Estimated by a model fitted to DFT

alpha-quartz SiO2 [P3_221, No. 154], (F_{i} + Cd_{Si}) complex by ML-estimated DFT-HSE06 => E_bind (positive = bound) for Fermi energy at the valence band edge 0.58 eV
rutile TiO2 [P42/mnm], Fe on Ti's site next to Mg on Ti's site by surrogate DFT-HSE06 => E_bind (positive = bound) for Fermi energy at mid-gap -0.1 eV
Si-I, (Re_{Si} + Cd_{Si}) complex by surrogate DFT-HSE06 (remark: shallow levels aren't counted) => ε(+/0) − Ev 0.99 eV
zircon (ZrSiO4), (Va_{Si} + Zn_{Zr}) complex by ML-estimated DFT-HSE06 => E_bind (positive = bound) for neutral pair from neutral constituents 1.35 eV
HfZrO4 [Pc, No. 7], (W_{Hf} + In_{Zr}) complex, atomically ordered alloy by ML-estimated DFT-HSE06 => E_bind (positive = bound) for In_{Zr}′ + W_{Hf}′ -> (In_{Zr}-W_{Hf})′′ -0.06 eV
bulk 2H-WS2, migration of the Sc interstitial, 3+ charge state by surrogate DFT-r2SCAN => migration barrier 1.21 eV
θ-Al2O3, O-vacancy-assisted migration of O-site Te, 2+ charge state by ML-predicted DFT-r2SCAN => migration barrier 2.95 eV
wurtzite AlN, migration of the B interstitial, 1+ charge state by surrogate DFT-HSE06 => migration barrier 1.2 eV
alpha-quartz GeO2 [P3_121, No. 152], (Cl_{i} + Ga_{Ge}) complex by ML-DFT-HSE06 => E_bind (positive = bound) for Fermi energy at mid-gap 1.55 eV
α-GaN, (Ta_{Ga} + C_{Ga}) complex by ML-predicted DFT-HSE06 (remark: shallow levels aren't counted) => ε(3+/2+) − Ev 2.15 eV
2H-MoS2, (P_{S} + Fe_{Mo}) complex by surrogate DFT-HSE06 => E_bind (positive = bound) for Fe_{Mo}^{×} + P_{S}′ + h⁺ -> (Fe_{Mo}-P_{S})^{×} 0.15 eV
CuAu-type InGaAs2, (Ta_{Ga} + P_{As}) complex, atomically ordered alloy by ML-predicted DFT-HSE06 => E_bind (positive = bound) for neutral pair from neutral constituents 0.15 eV